Estimated by a model fitted to DFT

crystalline InGaZnO4, with Ga and Zn ordered in rows, nearest-neighbour configuration of In at an interstitial site and one Hf atom in place of a host Ga atom / surrogate HSE06 (remark: shallow levels aren't counted) / transition level above valence band (+4/+2) 2.08 eV
α-Al2O3, 1NN complex of substitutional Zn on the Al site with one Ca atom in place of a host Al atom / surrogate HSE06 / complex binding energy for total charge -2 -0.44 eV
monoclinic ZrO2 (P21/c), one Lu atom in place of a host Zr atom next to C at an interstitial site / ML-HSE06 / energy released by the reaction Lu_Zr(-1) + C_i(+4) → Lu_Zr–C_i(+3) 1.15 eV
wurtzite GaN, single P atom replacing N adjacent to a single Cu interstitial / surrogate HSE06 (remark: shallow levels aren't counted) / transition level above valence band (+1/-1) 3.06 eV
beta-Si3N4 (P63/m), interstitial C next to interstitial O / ML-predicted HSE06 (remark: shallow levels aren't counted) / thermodynamic -1/-2 level above the valence band 3.53 eV
baddeleyite-type HfO2, complex of a Cu interstitial and a F interstitial / ML-predicted HSE06 / binding energy (positive if they attract) (Fermi level at mid-gap) 0.64 eV
rhombohedral YOF, Sb_int in charge state +1 / ML-r2SCAN / diffusion barrier 1.43 eV
C, S_C with a neighbouring V_C with charge -1, diamond-cubic / surrogate HSE06 / rate-limiting migration barrier 7.41 eV
rutile GeO2 (P42/mnm), 1NN complex of a single C atom replacing O with Ga on the Ge sublattice / ML-HSE06 (remark: shallow levels aren't counted) / +3/+1 ionization level above the VBM 1.91 eV
SnO2 (P42/mnm), migration of interstitial tellurium, rutile, charge +4 / estimated r2SCAN / migration barrier 1.71 eV
3C-SiC, +4 state of Ti_Si with a neighbouring V_Si / ML-r2SCAN / migration barrier 5.02 eV
tetragonal SrTiO3, Ni_i carrying total charge +1 / ML-HSE06 / activation energy for migration 1.67 eV